# ML estimates for materials that may not exist

At the ML-r2SCAN level, PrP₃S₉ [P622] shows a vibrational free energy at 50 K of 49.6 meV atom⁻¹. At the ML-r2SCAN level, AlSiS₂ [I4/mcm] shows a vibrational free energy at 50 K of 50.7 meV atom⁻¹. At the ML-r2SCAN level, Cr₁₀Pt₆C [P3̄1m] shows a vibrational free energy at 50 K of 35.5 meV atom⁻¹. According to ML-r2SCAN, ordered PdSe₀.₄S₀.₆ [R3̄m] has a vibrational free energy at 50 K of 33.1 meV atom⁻¹. At the ML-r2SCAN+rVV10 level, Tl₆SCl₄ [P4/mnc] shows a vibrational free energy at 50 K of 11.9 meV atom⁻¹. At the ML-r2SCAN+U level, BaPO₃ [P1̄] shows a vibrational free energy at 50 K of 78.1 meV atom⁻¹. At the ML-r2SCAN level, Na2Ca4Be3F12 [P21/c] shows a vibrational free energy at 50 K of 56.9 meV atom⁻¹. At the ML-r2SCAN+rVV10 level, Pb₈S₂I₂O₁₁ [P1̄] shows a vibrational free energy at 50 K of 51.1 meV atom⁻¹.